# Properties predicted by machine learning for real and hypothetical materials (not simulated directly)

hexagonal Ba1 Ni4 Si2 Sr1 [No. 187] by ML-DFT (r2SCAN) → interband ε2 at 2 eV 10.2
tetragonal Ba4 Ga1 Ir1 [No. 140] by ML-DFT (r2SCAN) → DOS at EF 0.590 per eV per atom
trigonal Be2 Ca1 Sb2 [No. 164] by ML-hybrid DFT (HSE06) → magnetic moment per atom 0.000 μB/atom
tetragonal Ce2 In12 Pd1 [No. 125] by ML-DFT (r2SCAN) → largest magnetic moment from the spin density integrated over an atomic sphere 1.09 μB
trigonal Al1 B3 Ge2 Re1 Y1 [No. 164] by ML-DFT (r2SCAN) → μ_0M_s 0.017 T
orthorhombic Ga3 La2 Mg1 [No. 69] by ML-DFT (r2SCAN) → luminous transmittance of a 10 nm thick film 24.1 %
tetragonal Rb2KInF6 by an ML model of an independent-particle absorption spectrum (r2SCAN, shifted to HSE06's gap) → real refractive index (589 nm) 1.42
YInO3(11-20) deposited on TiN(100) by ML-r2SCAN+rVV10 → shortest interatomic distance across the interface 1.89 Å